Estimated by a model fitted to DFT

Calculations on a defect pair of F substituting for N and a Cl interstitial defect in GaN with ML-predicted hybrid DFT (HSE06) (remark: shallow levels aren't counted) yield a transition level above valence band (+3/+1) of 0.8 eV.
Calculations on a defect pair of Fe substituting for Si and Sn substituting for Si in quartz (SiO2) (P3_221, #154) with surrogate hybrid DFT (HSE06) (remark: shallow levels aren't counted) yield a transition level above valence band (+1/0) of 0.92 eV.
With ML-hybrid DFT (HSE06), we obtain for a defect pair of Be substituting for Hf and Na substituting for Hf in ferroelectric orthorhombic HfO2 (remark: shallow levels aren't counted) a transition level above valence band (0/-1) of 1.03 eV.
Calculations on a defect pair of Fe substituting for Al and Nb substituting for Al in α-Al2O3 with ML-estimated hybrid DFT (HSE06) (remark: shallow levels aren't counted) yield a transition level above valence band (0/-1) of 5.58 eV.
With ML-hybrid DFT (HSE06), we obtain for a defect pair of Ag substituting for Zn and a Zn-site vacancy in ZnO (remark: shallow levels aren't counted) a transition level above valence band (-1/-2) of 1.22 eV.
With surrogate hybrid DFT (HSE06), we obtain for a defect pair of Na substituting for Ga and a Li interstitial defect in GaAs (remark: shallow levels aren't counted) a transition level above valence band (0/-1) of 0.04 eV.
Calculations on a defect pair of Au on a lattice site and a Cu interstitial defect in Si with ML-predicted hybrid DFT (HSE06) (remark: shallow levels aren't counted) yield a transition level above valence band (0/-1) of 0.74 eV.
With ML-estimated hybrid DFT (HSE06), we obtain for a defect pair of Re substituting for Ga and W substituting for Ga in monoclinic Ga2O3 (remark: shallow levels aren't counted) a transition level above valence band (+5/+4) of 1.19 eV.
Calculations on a defect pair of As substituting for Zr and a C interstitial defect in HfZrO4 (Pc, #7) (ordered alloy) with ML-estimated hybrid DFT (HSE06) (remark: shallow levels aren't counted) yield a transition level above valence band (+5/+3) of 2.4 eV.
Calculations on Mo on La's site next to interstitial O in hexagonal La2O3 (P-3m1) with ML-estimated hybrid DFT (HSE06) (remark: shallow levels aren't counted) yield a transition level above valence band (+1/0) of 2.62 eV.
Calculations on a defect pair of Sb substituting for Si and Te substituting for N in Si2N2O (Cmc2_1, #36) with ML-predicted hybrid DFT (HSE06) (remark: shallow levels aren't counted) yield a transition level above valence band (+2/0) of 2.72 eV.
Calculations on S on C's site next to interstitial Cu in C (Fd-3m) with ML-predicted hybrid DFT (HSE06) (remark: shallow levels aren't counted) yield a transition level above valence band (+2/+1) of 0.74 eV.
With estimated hybrid DFT (HSE06), we obtain for Si on C's site next to a vacancy of C in 4H-SiC (P63mc) (remark: shallow levels aren't counted) a transition level above valence band (0/-1) of 2.55 eV.
With ML-predicted hybrid DFT (HSE06), we obtain for a defect pair of Hf substituting for W and a W-site vacancy in tungstenite (WS2) (P6_3/mmc, #194) (remark: shallow levels aren't counted) a transition level above valence band (0/-1) of 0.07 eV.
Calculations on a defect pair of As substituting for S and N substituting for S in 2H-MoS2 with ML-estimated hybrid DFT (HSE06) (remark: shallow levels aren't counted) yield a transition level above valence band (0/-1) of 0.55 eV.
With ML-predicted hybrid DFT (HSE06), we obtain for a defect pair of Te substituting for O and W substituting for Hf in hafnon (HfSiO4) (remark: shallow levels aren't counted) a transition level above valence band (+4/+2) of 0.91 eV.